compound; functional; remark; static dielectric constant
amorphous Ti17.6Ba11.8Si4.4Nb2.9O63.2; ML-r2SCAN; a learned potential made the glass; 16.6
amorphous Hf31.7Te1.7O66.7; ML-r2SCAN; a learned potential made the glass; 19.2
amorphous In21.7Si10W3.9O64.3; ML-r2SCAN; a learned potential made the glass; 12.0
amorphous Al35.7Hf7.8O31.1N25.4; ML-r2SCAN; a learned potential made the glass; 11.9
amorphous As10Sb2Se88; ML-r2SCAN; a learned potential made the glass; 9.4
amorphous In56Hf40Ge4 oxide; ML-r2SCAN; a learned potential made the glass; 17.2
amorphous Ti18.7Y12Si4.6O64.7; ML-r2SCAN; a learned potential made the glass; 20.6
amorphous B60Al23Sn17 oxide; ML-r2SCAN; a learned potential made the glass; 6.28
amorphous Hf18.7Al9Sr7.9Zr1.9O62.5; ML-r2SCAN; a learned potential made the glass; 15.0
amorphous K28.1Ti17.6Ge4.5O32.9N16.9; ML-r2SCAN; a learned potential made the glass; 12.2
amorphous GeSiSbS (atomic ratio Ge:Si:Sb:S = 23:9:40:28); ML-r2SCAN; a learned potential made the glass; 23.2
amorphous GaSb; ML-r2SCAN; a learned potential made the glass; 22.9
amorphous Ti60Ta30In10 oxide; ML-r2SCAN; a learned potential made the glass; 24.9
amorphous Al18.7B9.5La5.3Ta4.6O61.8; ML-r2SCAN; a learned potential made the glass; 10.6
amorphous Si68Zr20Al12 oxide; ML-r2SCAN; a learned potential made the glass; 6.02
amorphous Zr26.4Al8.3O65.3; ML-r2SCAN; a learned potential made the glass; 20.4
amorphous Al27.8Ba17.8O44N10.3; ML-r2SCAN; a learned potential made the glass; 12.3
amorphous Bi17Ga8.9Ta7.7Y3.3O63.1; ML-r2SCAN; a learned potential made the glass; 22.1
amorphous B25.7Si13.2O53.1N7.9; ML-r2SCAN; a learned potential made the glass; 3.83
amorphous Zr28.5Ca4.2Ge2.1O65.3; ML-r2SCAN; a learned potential made the glass; 21.5
amorphous Zr26.7Sr7.2Al2.2O63.9; ML-r2SCAN; a learned potential made the glass; 19.9
amorphous La25.7Ca15.3Sr2.6O56.4; ML-r2SCAN; a learned potential made the glass; 21.1
amorphous Ta75Si18Al7 oxide; ML-r2SCAN; a learned potential made the glass; 13.5
amorphous GeSbTeSe (atomic ratio Ge:Sb:Te:Se = 33:33:12:22); ML-r2SCAN; a learned potential made the glass; 31.4
amorphous Pb30.9Ba14.2Bi3.9O51; ML-r2SCAN; a learned potential made the glass; 16.0
amorphous Al26.8B8.2Mg6.2O58.8; ML-r2SCAN; a learned potential made the glass; 7.6
amorphous Ta22.5Ti7.1O70.4; ML-r2SCAN; a learned potential made the glass; 21.1
amorphous SnGeS (atomic ratio Sn:Ge:S = 11:32:57); ML-r2SCAN; a learned potential made the glass; 16.8
amorphous Ta14Si9.2Al4.4Ti4.1O68.3; ML-r2SCAN; a learned potential made the glass; 10.9
amorphous Hf34.1Si2.2O45.9N17.8; ML-r2SCAN; a learned potential made the glass; 21.6
amorphous ZnSeS (atomic ratio Zn:Se:S = 8:86:6); ML-r2SCAN; a learned potential made the glass; 9.0
amorphous Zr64Al36 oxide; ML-r2SCAN; a learned potential made the glass; 18.5